A fitted model's guesses for real and hypothetical materials.

Q: What does ML-r2SCAN with HSE06 band edges give for Al in an interstitial position in Ba2ZnSi2O7 (No. 15) (at the allowed chemical potentials that minimize its formation energy) (remark: further charges may be stable)?
A: The formation energy with the Fermi level at midgap is 3.3 eV.